crystal, space group, method, best-axis ρλ [×10⁻¹⁶ Ω m²]
Y2SAs, Amm2, ML-r2SCAN, 16.6
Ti5WGa6, Immm, ML-r2SCAN, 11.9